Machine-learning estimates for materials that may not exist

Sn₀.₄₈Si₀.₃₆In₀.₁₆O₁.₉₂ glass by ML-r2SCAN+rVV10 (remark: a learned potential made the glass) => E-modulus 94 GPa
Sr5La3Ru4Nb4O24 (P1), neutral O vacancy, O-rich by ML-r²SCAN => defect formation enthalpy ΔHf 4.8 eV
ScMgTi (R-3) by ML-r²SCAN => intraband plasma frequency 1.9 eV
Nb₀.₃₅Sr₀.₃₄Al₀.₁₆Hf₀.₁₅O₁.₇₅₅ glass by ML-r2SCAN+rVV10 (remark: a learned potential made the glass) => formation energy per atom -3.2 eV atom⁻¹